Predictions of a model fitted to DFT for real and hypothetical materials.

Calculations on Sr₄Ga₂WMoO₁₂ (space group P4/m, No. 83) with ML-DFT (r2SCAN) yield a specific heat at constant volume at 298 K of 0.42 J/(g K).
Calculations on aluminum indium manganese oxide (Al₂InMnO₆) (space group R3, No. 146) with ML-r2SCAN+U yield a specific heat at constant volume at 298 K of 0.56 J/(g K).
With ML-DFT (r2SCAN), we obtain for copper arsenide (CuAs₃) (space group C2/m, No. 12) a specific heat at constant volume at 298 K of 0.33 J/(g K).
With ML-r2SCAN+rVV10, we obtain for MnIn₂Se₂O₂ (space group C2, No. 5) a specific heat at constant volume at 298 K of 0.33 J/(g K).
With ML-DFT (r2SCAN), we obtain for ordered Ca₀.₂₅Sr₀.₇₅O (space group Cmmm, No. 65) a specific heat at constant volume at 298 K of 0.48 J/(g K).
With ML-DFT (r2SCAN), we obtain for NiIr₂Zn₈ intermetallic (space group Immm, No. 71) a specific heat at constant volume at 298 K of 0.27 J/(g K).
With ML-r2SCAN+rVV10, we obtain for lanthanum bismuth sulfide (La₃BiS₆) (space group R3̄, No. 148) a specific heat at constant volume at 298 K of 0.29 J/(g K).
With ML-DFT (r2SCAN), we obtain for Cs2RbGeIrO8 (space group Fm-3m) a specific heat at constant volume at 298 K of 0.34 J/(g K).
Calculations on silver lead fluoride (AgPb₂F₅) (space group C2, No. 5) with ML-DFT (r2SCAN) yield a specific heat at constant volume at 298 K of 0.30 J/(g K).
Calculations on scandium palladium silicide (ScPd₂Si₂) (space group I4/mmm, No. 139) with ML-DFT (r2SCAN) yield a specific heat at constant volume at 298 K of 0.36 J/(g K).
With ML-DFT (r2SCAN), we obtain for CdPd(BO₃)₂ (space group R3̄, No. 148) a specific heat at constant volume at 298 K of 0.46 J/(g K).
With ML-DFT (r2SCAN), we obtain for strontium copper oxide (SrCu₃O₄) (space group Pm3̄n, No. 223) a specific heat at constant volume at 298 K of 0.48 J/(g K).
Calculations on Zr₃Zn₃Cu₄ intermetallic (space group P3̄m1, No. 164) with ML-DFT (r2SCAN) yield a specific heat at constant volume at 298 K of 0.33 J/(g K).
With ML-r2SCAN+rVV10, we obtain for lithium cadmium tin sulfide (Li₂CdSnS₄) (space group I4̄2m, No. 121) a specific heat at constant volume at 298 K of 0.48 J/(g K).
Calculations on strontium gallium telluride (SrGa₂Te₄) (space group I4/m, No. 87) with ML-r2SCAN+rVV10 yield a specific heat at constant volume at 298 K of 0.23 J/(g K).
Calculations on GdZnPO (space group R3̄m, No. 166) with ML-DFT (r2SCAN) yield a specific heat at constant volume at 298 K of 0.32 J/(g K).